Rough figures, taken from calculations and perturbed at random

According to approximate HSE06, C substituting for N in the first coordination shell of substitutional In on the Ga site in wurtzite GaN (P63mc) (remark: C_N–In_Ga(+5) may not be converged; the host may rearrange around C_N(+3)) has a defect-pair binding energy for C_N(+3) + In_Ga(0) + 2 h⁺ → C_N–In_Ga(+5) of 1.77 eV.
At the approximate HSE06 level, substitutional Ge on the C sublattice paired with P substituting for C in C (Fd-3m) shows an equilibrium binding energy at the conduction band's bottom of -1.85 eV.
According to approximate HSE06, Nb on Hf's site next to S on O's site in baddeleyite-type HfO2 (remark: some electrons of Nb_Hf–S_O(-2) may be the host's own; a level of Nb_Hf–S_O may be missing) has a binding energy (positive if they attract) (Nb_Hf(-1) + S_O(-1) → Nb_Hf–S_O(-2)) of 0.7 eV.
According to approximate HSE06, Zn at a site normally held by Al in the first coordination shell of the Hf_Al substitutional defect in wurtzite AlN has a binding energy (positive if they attract) (Fermi level at the valence band's top) of -0.27 eV.
According to approximate HSE06, Al on Sc's site next to N on O's site in cubic Sc2O3 (Ia-3) has a pair binding energy (Al_Sc(0) + N_O(+4) → Al_Sc–N_O(+4)) of 0.61 eV.
According to approximate HSE06, C occupying one Si site in the first coordination shell of As substituting for Si in zinc-blende SiGe (an ordered alloy) (remark: As_Si–C_Si(+1) can rearrange into a lower defect; C_Si(0) can rearrange into a lower defect) has a binding energy (positive if they attract) (Fermi level at the conduction band's bottom) of 0.4 eV.
According to approximate HSE06, the As_Ge-P_Ge pair in germanium has a binding energy for all-neutral constituents of 0.32 eV.
According to approximate HSE06, C occupying one S site adjacent to the V_S defect in bulk 2H-MoS2 has a binding energy for all-neutral constituents of 1.59 eV.
According to approximate HSE06, Zr on the Y sublattice paired with the Ge-on-Y substitution at nearest-neighbour distance in cubic Y2O3 (Ia-3) has a binding energy for all-neutral constituents of 3.26 eV.
According to approximate HSE06, B in place of one Ga atom next to an As vacancy in zinc-blende GaAs (F-43m) (remark: B_Ga–v_As can rearrange into a lower defect; v_As can rearrange into a lower defect) has a binding energy (positive if they attract) (between neutral defects) of -0.24 eV.
According to approximate HSE06, substitutional As on the Si site with a single Sc atom replacing Si as its nearest neighbour in 4H-SiC has an equilibrium binding energy at the conduction band's bottom of 0.7 eV.
According to approximate HSE06, the Mg_Ti-Mg_Ti complex in rutile TiO2 (P42/mnm) (remark: sensitive to the host's soft mode; Mg_Ti–Mg_Ti(-4) may not be converged) has a binding energy evaluated at mid-gap of -0.12 eV.